Estimated by a model fitted to DFT

1. SiC (space group P63mc), N on interstitial sites carrying total charge -3, 4H: surrogate r2SCAN migration enthalpy 2.49 eV
2. Y2O3 (space group Ia-3), bismuth migration by the interstitial mechanism, bixbyite, charge +3: estimated HSE06 energy barrier for diffusion (excluding formation) 1.72 eV
3. germanium, vacancy-assisted I on Ge sites (with V_Ge) with charge +1: ML-r2SCAN rate-limiting migration barrier 1.34 eV
4. ZrSiO4 (space group I41/amd), Pt_i, q = 0, zircon-type: estimated r2SCAN activation energy for migration 0.33 eV
5. ZnTe, Mo(i) in the +1 charge state, zinc-blende: ML-estimated HSE06 energy barrier for diffusion (excluding formation) 1.15 eV
6. GaP, mobile interstitial Mo, q = +2, zinc-blende: surrogate r2SCAN migration barrier 1.31 eV
7. InP, interstitial Te carrying total charge 0, zinc-blende: surrogate r2SCAN hopping barrier for long-range diffusion 0.92 eV
8. Al2O3 (space group R-3c), Mn migration by the interstitial mechanism, corundum, charge 0: ML-estimated r2SCAN long-range migration barrier 2.39 eV
9. MgO, Mg-site Fe with an adjacent Mg vacancy [-2], rock-salt: ML-r2SCAN activation energy for migration 1.91 eV
10. zinc-blende ZnS, interstitially diffusing Ti [+1]: ML-r2SCAN hopping barrier for long-range diffusion 1.22 eV
11. garnet Y3Al5O12, I on interstitial sites [-1]: surrogate r2SCAN long-range migration barrier 0.81 eV
12. SnO2, interstitial Mo with charge +1, rutile: surrogate r2SCAN long-range migration barrier 0.99 eV
13. zinc-blende GaSb, +1 state of vacancy-assisted Zr on Ga sites (with V_Ga): ML-predicted r2SCAN energy barrier for diffusion (excluding formation) 1.86 eV
14. LaAlO3 (space group R-3c), vanadium migration by the interstitial mechanism, rhombohedral, charge +3: ML-predicted HSE06 migration barrier 1.76 eV
15. β-Ga2O3, H(i)(-1): ML-predicted r2SCAN hopping barrier for long-range diffusion 1.04 eV
16. bixbyite In2O3, -1 state of interstitially diffusing N: estimated r2SCAN migration barrier 1.84 eV
17. HfZrO4 (space group Pc), migration of interstitial Cu, ordered ferroelectric, charge +2: ML-estimated r2SCAN activation energy for migration 1.98 eV
18. AlAs, P interstitial in charge state +1, zinc-blende: surrogate HSE06 activation energy for migration 0.77 eV
19. bulk 2H-WSe2, mobile interstitial Zr, q = +1: surrogate r2SCAN migration barrier 1.73 eV
20. monoclinic HfO2, interstitially diffusing Fe, q = +2: surrogate r2SCAN diffusion barrier 3.46 eV
21. Si3N4 (space group P63/m), Te interstitial in charge state +2, β-phase: ML-predicted HSE06 long-range migration barrier 0.27 eV
22. TiO2 (space group I41/amd), interstitial Ru atom in charge state +3, anatase: estimated HSE06 energy barrier for diffusion (excluding formation) 1.47 eV
23. Au (space group Fm-3m), vacancy-mediated Ta_Au (V_Au partner), fcc: ML-estimated r2SCAN diffusion barrier 1.02 eV
24. ZrO2 (space group P42/nmc), W migration by the interstitial mechanism, tetragonal, charge +6: ML-predicted HSE06 diffusion barrier 2.67 eV